Estimates for ideal, clean interfaces

1. orthorhombic Pt₃Ge₂(001)/cubic AcH₂(111) interface: surrogate r²SCAN+rVV10 work of interfacial separation 1.88 J/m^2
2. Zn(0001) on B-ended Mo2B(001) (CuAl2 structure): surrogate r²SCAN+rVV10 (remark: this method has passed no lab check, and failed one on pairs that react) work of separation (WoS) 2.32 J/m^2
3. cubic RuAl(100)/cubic LuMg(100) interface: surrogate r²SCAN+rVV10 work of interfacial separation 4.81 J/m^2
4. Mo(110) on CaCO3(10−14) (calcite structure): surrogate r²SCAN+rVV10 (remark: this method failed a lab check: a work of adhesion's change between two substrates) work of separation (WoS) 0.99 J/m^2